Learned estimates of DFT results for known or invented materials (not simulated directly).

an ML model of the study of adsorption in HSE06 (starting from r²SCAN's structures) run on ScHf3As4 (I4/mmm), (001) surface finished: E_ads of OH (HSE06) = -0.92 eV
ML-r²SCAN+rVV10 run on Cd(C2H3O2)2·2H2O (C2/c) finished: bulk modulus B_0 = 24.8 GPa
ML-DFT (r2SCAN) run on Ca2NbWN5 (Cmc21) finished: hole effective mass = 1.78 m₀
ML-r²SCAN+U run on Cs3Cu2TiO6 (C2/m), (131) surface finished: VBM depth below vacuum = 3.80 eV
ML-r²SCAN+rVV10 with HSE06 band edges run on PbTe (110)/Sr2SnS4 (100) heterostructure finished: valence band discontinuity ΔE_v (positive if higher in the film) = 1.76 eV
ML-r²SCAN+rVV10 with HSE06 band edges run on Pm-3m KTaO3(110) on P21/m TiS3(10-1), fit 2 finished: valence band discontinuity ΔE_v (positive if higher in the film) = -2.33 eV
ML-r²SCAN+rVV10 run on Bi (0001) deposited on B-terminated HfB2 (0001) (remark: this method failed a lab check) finished: separation work = 1.44 J/m²
ML-r²SCAN and r²SCAN+rVV10 run on Tl2CdGeS4 (I-42m) finished: total (electronic + ionic) dielectric constant = 23.4
ML-DFT (r2SCAN) run on Tm3Ni3Al (Cmcm) (remark: 4f levels left out) finished: estimated band gap = 0.00 eV
ML-DFT-PBEsol run on La16Zr7GeO40 (C2) finished: formation energy from the elements = -3.44 eV/atom
ML-DFT (r2SCAN) run on GdZnAu (P63/mmc), (0001) surface plane finished: electron work function = 2.65 eV
ML-DFT (r2SCAN) run on Si0.84Al0.16O1.17N0.5 glass (remark: a learned potential made the glass) finished: total dielectric constant (electronic + ionic) = 5.73
ML-r²SCAN with HSE06 band edges run on PtSn/N-terminated diamond (001) Schottky junction (remark: this method failed a lab check) finished: electron injection barrier = 3.32 eV
ML-r²SCAN with HSE06's shift run on amorphous Ge51Sb9Te28S12 (remark: a learned potential made the glass; this method failed a lab check) finished: estimated optical band gap (Tauc) = 0.38 eV
ML-r²SCAN, quasi-harmonic to first order run on Tc2MoPN2 (I-42m) finished: r²SCAN orientation-averaged coefficient of linear thermal expansion at 300 K = 5.1 ×10⁻⁶ K⁻¹
ML-r²SCAN+rVV10 run on HfO2–Y2O3 glass (69.3 mol% HfO2, 30.7 mol% Y2O3) (remark: a learned potential made the glass) finished: formation energy = -3.77 eV/atom
ML-r²SCAN+rVV10 with HSE06 band edges run on Mo2B (001)/ZnSb2O6 (100) stack (remark: this method failed a lab check) finished: electron injection barrier = -0.54 eV
ML-DFT (r2SCAN) run on NbVO5 (P21/c), (11-2) surface plane finished: surface energy γ = 0.71 J/m²
ML-DFT (r2SCAN) run on CaMgAl3 (P21/m) finished: formation energy from the elements = -0.17 eV/atom
ML-r²SCAN with HSE06's shift run on MgO–Al2O3–HfO2–TiO2 glass (50 mol% MgO, 13.6 mol% Al2O3, 27.3 mol% HfO2, 9.1 mol% TiO2) (remark: a learned potential made the glass; this method failed a lab check) finished: estimated optical band gap (Tauc) = 4.60 eV
ML-r²SCAN+rVV10 run on bilayer LaNb2S (remark: this method failed a lab check) finished: work of adhesion (W_ad) = 0.431 J/m²
ML-DFT (r2SCAN) run on Rb2Ga4O7 (P21/c), (010) surface finished: VBM depth below vacuum = 5.24 eV
ML-r²SCAN with HSE06's shift run on Se82Ag14Ga4 glass (remark: a learned potential made the glass; this method failed a lab check) finished: estimated optical band gap (Tauc) = 0.89 eV
ML-r²SCAN+rVV10 run on CdAs2 (110) on top of CaZrO3 (001), fit 2 (remark: this method failed a lab check) finished: ideal work of separation (W_sep) = 0.75 J/m²